Estimated by a model fitted to DFT

Compound, Functional, Remark, Result
F-43m AlSb(110) on Pnma YCrO3(100), ML-predicted r2SCAN+rVV10, -, work of separation per unit area 1.3 J m⁻²
Ir₄Si₅ (101̄) on SrCaSi (100), ML-predicted r2SCAN+rVV10, this method failed a lab check: work of separation, work of separation per unit area 1.7 J m⁻²
V-terminated trivanadium silicide (111) (A15 type)/osmium (0001) interface, ML-predicted r2SCAN+rVV10, "this method has passed no lab check, and failed one on pairs that react", interface separation energy 5.28 J m⁻²
AlInAs₂ (100) [zincblende (110)] on lead sulfide (100), ML-predicted r2SCAN+rVV10, -, work of separation per unit area 0.52 J m⁻²
scandium antimonide (100) on rhodium silicide (100), ML-predicted r2SCAN+rVV10, -, work of separation per unit area 1.64 J m⁻²
RbSmS₂ (0001) on Ba₂ZrO₄ (001), ML-predicted r2SCAN+rVV10, -, work of separation per unit area 0.23 J m⁻²
Immm Nb3B4(001) on P43212 ZnP2(001), ML-predicted r2SCAN+rVV10, this method failed a lab check: work of separation, work of separation per unit area 2.09 J m⁻²
C-terminated Ti₃AlC (111) (antiperovskite type)/strontium (001) interface, ML-predicted r2SCAN+rVV10, "this method has passed no lab check, and failed one on pairs that react", interface separation energy 2.19 J m⁻²